Machine-learning estimates, not calculations

{"formula": "Si2N2O", "sg": "Cmc21", "case": "Ga substituting for Si beside C in place of one N atom", "xc": "surrogate HSE06", "remark": "shallow levels aren't counted", "ε(+2/+1) − E_V [eV]": 0.28}